Estimates, from a fitted model

For each compound: ML-estimated coefficient of thermal conductivity [W/(m K)]; ML-estimated bulk modulus [GPa]; ML-estimated volume per atom [Å³ per atom]
SrCaGaF$_{7}$ 1.81 64 13.5
Sr$_{3}$Al$_{4}$C$_{3}$S$_{15}$ 1.13 31 22
As$_{3}$Ru 9.7 130 18.1
Cs$_{6}$K$_{3}$Al$_{2}$F$_{15}$ 0.71 30 19.6
Na6S11O36 2.09 19 13.9
CrAs$_{2}$ 6.4 120 16.1
Al$_{2}$Ag$_{2}$Te$_{3}$S 0.70 49 27
Li$_{3}$TlIn$_{4}$O$_{8}$ 2.23 100 12.1
Pnma CeSbO4F 3.06 100 14.1
Mg$_{0.98}$Hg$_{0.02}$GeAs$_{2}$ 6.2 64 24
Y0.99Lu0.01NbO4 3.19 170 12.3
Hf$_{3}$Sb$_{4}$ 6.2 90 23
SrBe2Sb2 6.7 54 23
Al-V-Pd compound AlVPd2 10.3 160 14.4
Al2Ni0.03Cu0.97 93 120 14.8
Pt$_{5}$In$_{3}$ 15.6 160 17.6